Within an ML model of a learned potential, amorphous Al₀.₆₄Si₀.₂₉Sc₀.₀₇O₁.₀₇₇N₀.₃₇₈ is found to have a density of 2.93 g/cc.
Within an ML model of a learned potential, amorphous Mg51Al30Si11Y8 oxide is found to have a density of 3.11 g/cc.
Within an ML model of a learned potential, amorphous Si₀.₄₂Al₀.₃₈Y₀.₂O₁.₁₄N₀.₃₈ is found to have a density of 3.34 g/cc.
Within an ML model of a learned potential, amorphous Ti₀.₅₄Ge₀.₄₆O₁.₀₂₁N₀.₆₅₃ is found to have a density of 4.28 g/cc.
Within an ML model of a learned potential, amorphous Sr44Sb41Al15 oxide is found to have a density of 4.31 g/cc.
Within an ML model of a learned potential, amorphous As87Sr13 oxynitride with 40% N is found to have a density of 4.14 g/cc.
Within an ML model of a learned potential, amorphous As53Ta34Y13 oxynitride with 40% N is found to have a density of 5.81 g/cc.
Within an ML model of a learned potential, amorphous Ge₁₇Si₂₆Se₂₄S₃₃ is found to have a density of 2.74 g/cc.
amorphous Si₀.₈₇Sc₀.₁₃O₁.₁₇₈N₀.₅₀₅ was studied in an ML model of a learned potential, where its density equals 2.66 g/cc.
Within an ML model of a learned potential, amorphous Ga71Ti17Ta12 oxynitride with 10% N is found to have a density of 4.87 g/cc.
amorphous Si74La19Mg7 oxide was studied in an ML model of a learned potential, where its density equals 3.08 g/cc.
Within an ML model of a learned potential, amorphous Si34Se37Te29 is found to have a density of 3.53 g/cc.
Within an ML model of a learned potential, amorphous Ta₀.₆₅Si₀.₃₅O₂.₀₅₇N₀.₁₇₉ is found to have a density of 5.31 g/cc.
Within an ML model of a learned potential, amorphous 51.5SiO₂·17Ta₂O₅·31.6MgO is found to have a density of 4.21 g/cc.
Within an ML model of a learned potential, amorphous Si₀.₅₄Y₀.₃₇Ta₀.₀₉O₁.₁₃₂N₀.₄₈₅ is found to have a density of 4.31 g/cc.
Within an ML model of a learned potential, amorphous Al45As31Sr24 oxide is found to have a density of 3.56 g/cc.
Within an ML model of a learned potential, amorphous Si10Se90 is found to have a density of 3.78 g/cc.
Within an ML model of a learned potential, amorphous Si49Ta43Mg8 oxynitride with 33% N is found to have a density of 5.11 g/cc.
Within an ML model of a learned potential, amorphous La₀.₆₁Si₀.₃₉O₀.₉₅₆N₀.₄₉₃ is found to have a density of 5.23 g/cc.
Within an ML model of a learned potential, amorphous As57Sr25Sc18 oxynitride with 20% N is found to have a density of 4.19 g/cc.
amorphous Sc56As44 oxynitride with 22% N was studied in an ML model of a learned potential, where its density equals 4.09 g/cc.
amorphous 87.7SiO₂·7Ta₂O₅·5.3TiO₂ was studied in an ML model of a learned potential, where its density equals 2.84 g/cc.
Within an ML model of a learned potential, amorphous 49.6Al₂O₃·47.3SiO₂·3.1Y₂O₃ is found to have a density of 2.78 g/cc.
Within an ML model of a learned potential, amorphous GeO₁.₅₃N₀.₃₁₃ is found to have a density of 3.54 g/cc.
Within an ML model of a learned potential, amorphous As25Ge17Se9S49 is found to have a density of 3.10 g/cc.
amorphous Ge90Mn10 oxide was studied in an ML model of a learned potential, where its density equals 3.17 g/cc.
amorphous La58Al33Si9 oxide was studied in an ML model of a learned potential, where its density equals 5.01 g/cc.
amorphous Al39Y36Sb25 oxynitride with 25% N was studied in an ML model of a learned potential, where its density equals 4.54 g/cc.
Within an ML model of a learned potential, amorphous Y₀.₅₁Si₀.₄₉O₀.₉₂₈N₀.₅₄₅ is found to have a density of 4.18 g/cc.
Within an ML model of a learned potential, amorphous Ge₂₃As₇S₇₀ is found to have a density of 2.42 g/cc.
amorphous Ge33S41Te26 was studied in an ML model of a learned potential, where its density equals 3.81 g/cc.
amorphous Ge₃₇As₈Sb₁₁Se₄₄ was studied in an ML model of a learned potential, where its density equals 4.81 g/cc.